Neural-network predictions for possibly hypothetical materials (not simulated directly)

Task: estimate the ML-HSE06 result for NaSCN [Pnma].
Answer: below-gap reflectance 0.0583